Estimates for ideal, clean interfaces

surrogate r2SCAN+rVV10 run on monoclinic HfZrO4(001) [ferroelectric hafnia (100)]/hexagonal CdSe(11-20) finished: separation work = 0.83 J/m^2
surrogate r2SCAN+rVV10 run on LiBr(100)/CaO(100) finished: separation work = 0.36 J/m^2
surrogate r2SCAN+rVV10 run on hexagonal NbN(10-11)/TiH2(101) finished: separation work = 3.1 J/m^2
surrogate r2SCAN+rVV10 run on Ti2N(110)/ZnV2O6(10-1) (remark: this method failed a lab check: work of separation) finished: separation work = 4.44 J/m^2
surrogate r2SCAN+rVV10 run on Co2Si(101)/ScB2(11-20) finished: separation work = 4.74 J/m^2
surrogate r2SCAN+rVV10 run on Mg4Nb2O9(0001)/ZnTe(111)A finished: separation work = 0.69 J/m^2
surrogate r2SCAN+rVV10 run on PdGe(111)/La2Pd2O5(100) (remark: this method failed a lab check: work of separation) finished: separation work = 1.34 J/m^2
surrogate r2SCAN+rVV10 run on P63/mmc Ti2GaN(0001) on Ama2 Sr2SnS4(100) (remark: this method failed a lab check: work of separation) finished: separation work = 2.83 J/m^2
surrogate r2SCAN+rVV10 run on P63/mmc Ta4AlC3(0001) on P-3m1 SrMg2As2(0001) (remark: this method failed a lab check: work of separation) finished: separation work = 1.79 J/m^2
surrogate r2SCAN+rVV10 run on Hf3Ge2(110)/GaSe(0001) [P63/mmc] (remark: this method failed a lab check: work of separation) finished: separation work = 1.16 J/m^2
surrogate r2SCAN+rVV10 run on KYS2(0001)/Ge4As2Te7(0001) finished: separation work = 0.25 J/m^2
surrogate r2SCAN+rVV10 run on Ba(110) on Nb2O5(110) (B-type pentoxide structure) (remark: this method failed a lab check: a work of adhesion's change between two substrates) finished: ideal work of separation (W_sep) = 2.16 J/m^2
surrogate r2SCAN+rVV10 run on Be(0001)/W5Si3(101) (W5Si3 type) stack (remark: this method has passed no lab check, and failed one on pairs that react) finished: ideal work of separation (W_sep) = 3.36 J/m^2
surrogate r2SCAN+rVV10 run on Bi4Ge3O12(110)/CdCN2(01-12) finished: separation work = 0.76 J/m^2
surrogate r2SCAN+rVV10 run on Ir(001) on W5Si3(101) (W5Si3 structure) (remark: this method has passed no lab check, and failed one on pairs that react) finished: ideal work of separation (W_sep) = 5.61 J/m^2
surrogate r2SCAN+rVV10 run on P42/mnm IrO2(101) on P6/mmm SrPd5(0001) finished: separation work = 2.71 J/m^2
surrogate r2SCAN+rVV10 run on P6322 Ni3N(0001) on Imma BaAg2(011) finished: separation work = 2.33 J/m^2
surrogate r2SCAN+rVV10 run on ScAl3(110)/KAs(010) (remark: this method failed a lab check: work of separation) finished: separation work = 0.74 J/m^2
surrogate r2SCAN+rVV10 run on Fm-3m LiBr(100) on Pnnm FeAs2(101) finished: separation work = 0.36 J/m^2
surrogate r2SCAN+rVV10 run on P63/mmc Zn(0001) on Pa-3 MgTe2(100) (remark: this method failed a lab check: work of separation) finished: separation work = 0.48 J/m^2
surrogate r2SCAN+rVV10 run on NbIr3(110)/Sr(0001) finished: separation work = 3.23 J/m^2
surrogate r2SCAN+rVV10 run on Zr3O(0001)/Mo3Si(110) finished: separation work = 4.41 J/m^2
surrogate r2SCAN+rVV10 run on Cu(111)/PtCoO2(01−12) (delafossite type) stack (remark: this method has passed no lab check, and failed one on pairs that react) finished: ideal work of separation (W_sep) = 2.24 J/m^2
surrogate r2SCAN+rVV10 run on FeNi3(110)/β-W(110) finished: separation work = 5.04 J/m^2
surrogate r2SCAN+rVV10 run on TiSi2(021) [Cmcm]/Y2Si2O7(110) (remark: this method failed a lab check: work of separation) finished: separation work = 0.88 J/m^2
surrogate r2SCAN+rVV10 run on YPt3(111)/K2PdCl6(111) (remark: this method failed a lab check: work of separation) finished: separation work = 1.47 J/m^2
surrogate r2SCAN+rVV10 run on Ti2O(0001)/GaAs(111)B (remark: this method failed a lab check: work of separation) finished: separation work = 3.59 J/m^2
surrogate r2SCAN+rVV10 run on VTc(111)/Nb3Te4(10-10) finished: separation work = 3.03 J/m^2
surrogate r2SCAN+rVV10 run on PbTe(111)/PrSF(001) finished: separation work = 0.33 J/m^2
surrogate r2SCAN+rVV10 run on ScAl3(100)/AlInAs2(001) [zincblende (100)] (remark: this method failed a lab check: work of separation) finished: separation work = 1.58 J/m^2
surrogate r2SCAN+rVV10 run on HfW2(111)/NdSb(100) finished: separation work = 2.68 J/m^2
surrogate r2SCAN+rVV10 run on Mo5Ge3(100)/ThN(100) finished: separation work = 2.64 J/m^2